AlAs0.5Sb0.5/InAs0.3125P0.6875 on InP(001); ML-HSE06 with spin–orbit coupling (remark: this method failed a lab check); electron barrier from the first layer into the second: -0.75 eV
AlSb0.3125P0.6875/Al0.125Ga0.875As0.875P0.125 heterojunction on a (001) GaAs substrate; ML-HSE06 with spin–orbit coupling (remark: this method failed a lab check); electron barrier from the first layer into the second: 0.22 eV